Surrogate-model predictions for known or invented materials (not calculations).

| formula | space group | case | method | remark | result |
|---|---|---|---|---|---|
| tetragonal CrTaTi | I4mm, No. 107 | - | ML-r²SCAN | - | bare plasma frequency ω_pl 4.8 eV |
| (110)-oriented tetragonal Na4O5Te surface | I4, No. 79 | from the bulk band edges | ML-HSE06 | - | ionization energy 5.5 eV |
| film of InSe(0001) (R3m) on Te2O5(001) (P2_1) | - | - | ML-r2SCAN+rVV10 with HSE06 band edges | - | valence band discontinuity ΔE_v (positive if higher in the film) 2.6 eV |
| monolayer GeSe on In(101) | - | - | ML-r2SCAN+rVV10 | - | work of adhesion W_adh for rigid separation 0.5 J/m² |
| Zn0.9375Mg0.0625S0.6875Te0.3125/GaAs interface on a (001) GaAs substrate | - | - | ML-HSE06 with spin–orbit coupling | this method failed a lab check | conduction band discontinuity ΔE_c (positive if higher in the second layer) -0.2 eV |
| tetragonal Ba2P4Pd4Sb5Zn | P-42m, No. 111 | - | ML-r2SCAN+rVV10 | - | enthalpy of formation -0.6 eV atom⁻¹ |
| trigonal Cr2GaN2V2Zn | P3m1, No. 156 | - | ML-r²SCAN | - | bulk resistivity at room temperature 72 micro-ohm cm |
| triclinic H2K3NO3Ti | P-1, No. 2 | - | ML-r2SCAN, without spin-orbit coupling, over all directions | - | electron effective mass 0.6 mₑ |
| β-(AlxGa1−x)2O3 (x = 0.375)/β-(AlxGa1−x)2O3 (x = 0.75) interface on a (001) β-AlGaO3 substrate | - | - | an ML model of a dielectric-dependent hybrid with spin–orbit coupling | this method failed a lab check | conduction band discontinuity ΔE_c (positive if higher in the second layer) 0.7 eV |
| As(0001)/1L-MoSSe (S side down) junction | - | - | ML-r2SCAN+rVV10 | - | work of adhesion W_adh for rigid separation 0.3 J/m² |
| trigonal Bi2Te3 | P-3m1, No. 164 | - | ML-r2SCAN+rVV10 | - | valence-band hole effective mass 0.4 mₑ |
| TiTe deposited on 3C-SiC(001) | - | - | ML-r2SCAN with HSE06 band edges | this method failed a lab check | φ_Bn 0.1 eV |
| In3AsSe3 | R3m | - | ML-r²SCAN | - | isotopically pure average lattice thermal conductivity at 300 K (r2SCAN, BTE) 2.8 W m-1 K-1 |
| monoclinic F24O4SnSr15 | Cm, No. 8 | - | ML-PBE0 | - | estimated VBM–CBM gap 5.4 eV |
| rhombohedral LiO24P7SnZr2 | R3m, No. 160 | - | ML-r²SCAN | without LO-TO splitting | highest-frequency Γ mode without LO–TO splitting 1323 1/cm |
| film of LiF(100) (Fm-3m) on YOF(01-12) (R-3m), coincidence cell 2 | - | - | ML-r2SCAN+rVV10 with HSE06 band edges | - | valence band discontinuity ΔE_v (positive if higher in the film) -2.3 eV |
| rhombohedral CaF6Pt | R-3, No. 148 | F vacancy migration, ion charge: -1, path: the easiest | ML-HSE06 on a learned potential's paths | - | E_m 0.7 eV |
| (01-11)-oriented trigonal CoPb surface | P-3, No. 147 | - | ML-r²SCAN | - | γ_surf 0.4 J/m² |
| orthorhombic Fe6O12Te | P2_12_12, No. 18 | - | ML-r²SCAN | - | static dielectric constant 20 |
| amorphous Co80B16Hf4 | - | - | ML-r²SCAN | a learned potential made the glass; the modulus is about 15% above a fully relaxed glass's | Young's modulus (Y) 170 GPa |
| trigonal HfSr2Te4 | P3_121, No. 152 | H at an interstitial site (H_{i}) | ML-HSE06 | further charges may be stable | E(+1/0) - E_VBM 0.8 eV |
| BaMnTaO6 | P312 | - | ML-r2SCAN+U | - | estimated VBM–CBM gap 0.0 eV |
| film of MgSiN2(010) (Pna2_1) on HgF2(110) (Fm-3m), coincidence cell 2 | - | - | ML-r2SCAN+rVV10 with HSE06 band edges | - | valence band discontinuity ΔE_v (positive if higher in the film) 1.6 eV |
| P6422 TaSi2(10-10) on R-3m Bi2Te2S(0001) | - | - | ML-r2SCAN+rVV10 | this method failed a lab check | work of separation (WoS) 1.1 J/m² |